{"compound": "C₄H₁₂O₃As₂", "space_group": "C2/c, No. 15", "method": "ML-r2SCAN+rVV10", "remark": "without LO-TO splitting", "highest Γ-point phonon frequency [cm⁻¹]": 3176}
{"compound": "Au₂Ga/AlAs(110) metal-semiconductor junction", "method": "ML-r2SCAN with HSE06 band edges", "remark": "this method failed a lab check", "electron barrier height [eV]": 1.14}
{"compound": "a-Ga–Ge–Si–Se–S (6 at.% Ga, 28 at.% Ge, 10 at.% Si, 6 at.% Se and 50 at.% S)", "method": "an ML model of a learned potential", "mass density (ρ) [g/cc]": 3.10}
{"compound": "Y6Ge2AsTe3", "space_group": "C2/m", "system": "(10-1) surface", "method": "ML-r²SCAN", "work function Φ [eV]": 3.47}
{"compound": "dicesium trisulfide", "space_group": "Cmc2₁, No. 36", "method": "ML-r2SCAN+rVV10", "shear modulus of elasticity [GPa]": 7.5}
{"compound": "In4Ga3MoPO16", "space_group": "R-3", "method": "ML-r²SCAN", "ΔHf [eV/atom]": -1.92}
{"compound": "AlY₇O₁₂", "space_group": "I2₁2₁2₁, No. 24", "method": "ML-r²SCAN", "low-frequency dielectric constant": 12.6}
{"compound": "B₂P₂O₇F₂", "space_group": "P-3, No. 147", "method": "ML-r²SCAN", "ε∞": 2.33}
{"compound": "PaN(100)/Cu(111), lattice match 4", "method": "ML-r2SCAN+rVV10", "remark": "this method failed a lab check", "work of separation [J/m^2]": 2.53}
{"compound": "Ta3PdAg", "space_group": "I4mm", "system": "(100) surface", "method": "ML-r²SCAN", "specific surface energy [J/m^2]": 2.39}
{"compound": "MoNi9Zn2", "space_group": "P4mm", "method": "ML-r²SCAN", "ΔHf [eV/atom]": -0.08}
{"compound": "Fm-3m SrS(100) on C2/c LuNbO4(22-1)", "method": "ML-r2SCAN+rVV10", "remark": "this method failed a lab check", "work of separation [J/m^2]": 0.86}
{"compound": "β-Al0.25In0.25Ga1.5O3/β-Al0.5Ga1.5O3 on β-Al1.5Ga0.5O3(−201)", "method": "an ML model of a dielectric-dependent hybrid + spin-orbit coupling", "remark": "this method failed a lab check", "VBO (β-Al₀.₂₅In₀.₂₅Ga₁.₅O₃ relative to β-Al₀.₅Ga₁.₅O₃) [eV]": 0.22}
{"compound": "(001)-oriented Hf₃Sb surface", "space_group": "Cmcm, No. 63", "method": "ML-r²SCAN", "specific surface energy [J/m^2]": 1.56}
{"compound": "Rb₂B₆H₆", "space_group": "P-4m2, No. 115", "method": "ML-r²SCAN", "low-frequency dielectric constant": 4.61}
{"compound": "BaAg₃Nb₁₁O₃₀", "space_group": "R3, No. 146", "method": "ML-r²SCAN", "estimated E_gap [eV]": 2.31}